S0.69Se0.18Ge0.13 glass / ML-r2SCAN+D3 (remark: a learned potential made the glass) / predicted Eg (without band tails): 2.2 eV
amorphous Al54Y30Si16 oxide / ML-HSE06 (remark: a learned potential made the glass) / predicted Eg (with band tails): 5.4 eV
amorphous Sb37S54Se9 / ML-HSE06 (remark: a learned potential made the glass) / predicted Eg (without band tails): 2.0 eV
Al0.48Si0.46Ta0.06O1.79 glass / ML-r2SCAN (remark: a learned potential made the glass) / predicted Eg (with band tails): 4.2 eV